1. Ca2PtCo3Zn4 in P-4m2: ML-r2SCAN optical reflectivity R at 550 nm 61.9 %